Within ML-r2SCAN+rVV10, a neutral missing oxygen atom in Sr2Sb2O5 [Pm, monoclinic] (oxygen chemical potential at its upper limit) is found to have a formation energy E_f of 3.4 eV.
Within ML-r2SCAN meta-GGA, a neutral missing titanium atom in Bi3TiF13 [Cmcm, orthorhombic] (titanium chemical potential at its upper limit) is found to have a formation energy E_f of 16.0 eV.
Within ML-r2SCAN meta-GGA, a neutral missing oxygen atom in KNaGdNbO5 [P4/nmm, tetragonal] (oxygen chemical potential at its upper limit) is found to have a formation energy E_f of 5.9 eV.
Within ML-r2SCAN+rVV10, a neutral Te vacancy in AgScP2Te6 [P-31c] (Te-rich) is found to have a formation energy E_f of 0.9 eV.
A neutral O vacancy in Ho2NiRuO6 [P21/c] (O-rich) was studied in ML-r2SCAN+U, where its formation energy E_f equals 4.6 eV.
Within ML-r2SCAN meta-GGA, a neutral missing oxygen atom in Y2HfO5 [P-1, triclinic] (oxygen chemical potential at its upper limit) is found to have a formation energy E_f of 6.7 eV.
Within ML-r2SCAN meta-GGA, a neutral missing tin atom in SrAgSnTe3 [P21/m, monoclinic] (tin chemical potential at its upper limit) is found to have a formation energy E_f of 1.5 eV.
Within ML-r2SCAN meta-GGA, a neutral N vacancy in Be3Si4CN6 [R3] (N-rich) is found to have a formation energy E_f of 5.8 eV.
Within ML-r2SCAN+rVV10, a neutral missing tellurium atom in Ca2Mn2TeN2 [I-42d, tetragonal] (tellurium chemical potential at its upper limit) is found to have a formation energy E_f of 3.5 eV.
A neutral missing gallium atom in Yb2GaIrC6 [P6/mmm, hexagonal] (gallium chemical potential at its upper limit) was studied in ML-r2SCAN meta-GGA, where its formation energy E_f equals 1.0 eV.
A neutral Al vacancy in Al8As7PO32 [I41/amd] (Al-rich) was studied in ML-r2SCAN meta-GGA, where its formation energy E_f equals 13.4 eV.
A neutral missing oxygen atom in Ba3Si3O8 [Cmcm, orthorhombic] (oxygen chemical potential at its upper limit) was studied in ML-r2SCAN meta-GGA, where its formation energy E_f equals 5.6 eV.
Within ML-r2SCAN meta-GGA, a neutral Rb vacancy in RbK(OH)Cl [P21/m] (Rb-rich) is found to have a formation energy E_f of 4.4 eV.
Within ML-r2SCAN meta-GGA, a neutral missing selenium atom in HfSe2 (hafnium(IV) selenide) [P-3m1, trigonal] (selenium chemical potential at its upper limit) is found to have a formation energy E_f of 3.8 eV.
Within ML-r2SCAN meta-GGA, a neutral missing nitrogen atom in ordered Sr0.5Ca0.5BeGe2N4 [P21, monoclinic] (nitrogen chemical potential at its upper limit) is found to have a formation energy E_f of 2.5 eV.
Within ML-r2SCAN meta-GGA, a neutral missing silver atom in AgNiSe2 [P21/m, monoclinic] (silver chemical potential at its upper limit) is found to have a formation energy E_f of 0.4 eV.